Machine-learning estimates for known or invented materials

Formula  Space group  Functional  Electron effective mass [electron masses]
orthorhombic SiS (silicon monosulfide)  Cmc21, orthorhombic  ML-r2SCAN+rVV10  0.39
Ra3Sr8NiRh4O24  P21/c  ML-r2SCAN  11.2
monoclinic K2Mg3Cl8  C2/m, monoclinic  ML-r2SCAN+rVV10  0.43
orthorhombic LiCoPaO4  Imma, orthorhombic  ML-r2SCAN+U  12.3
trigonal LiCaLaH6  P3, trigonal  ML-r2SCAN  1.09
orthorhombic BaCaZnAs2  Cmc21, orthorhombic  ML-r2SCAN+rVV10  0.33
trigonal Na2HfTe6O21  P-3, trigonal  ML-r2SCAN  0.55
Ba4Ni3SnO12  C2/m  ML-r2SCAN  6.3
trigonal Al4CuF9  P312, trigonal  ML-r2SCAN  0.78
monoclinic NiGeS3  C2/m, monoclinic  ML-r2SCAN+rVV10  0.71
monoclinic C12H16BaN12O16Cs2  C2/m, monoclinic  ML-r2SCAN+rVV10  3.6
AsS5I  P1  ML-r2SCAN+rVV10  1.24
triclinic Ca2MnNbO6  P-1, triclinic  ML-r2SCAN+U  0.95
orthorhombic Rb4Np3AtRu4O24  Imma, orthorhombic  ML-r2SCAN  3.2
monoclinic MgPuO2Br  P21/m, monoclinic  ML-r2SCAN  10.7
monoclinic PdCaBr6  C2/m, monoclinic  ML-r2SCAN+rVV10  0.90
monoclinic PdUO4  P21/c, monoclinic  ML-r2SCAN  5.3
monoclinic Cs2Rb2RuO4  C2/m, monoclinic  ML-r2SCAN  13.3
orthorhombic Ca2MgO3  Immm, orthorhombic  ML-r2SCAN  0.58
orthorhombic RbSmTe2O8  Pbcn, orthorhombic  ML-r2SCAN  0.58
cubic NaErO2  Fd-3m, cubic  ML-r2SCAN+rVV10  0.50
tetragonal Ba2SnSi2O8  P4bm, tetragonal  ML-r2SCAN+U  0.51
monoclinic Sr3Mn3BeSe6O19  C2/c, monoclinic  ML-r2SCAN  6.0
KMgFCl2  P21/m  ML-r2SCAN+rVV10  0.45